Estimates from a network trained on simulations for materials that may not exist

ML-r2SCAN+rVV10 gives Pt3Se2S8 (space group P-3m1) a gap slope with pressure of -224 meV/GPa.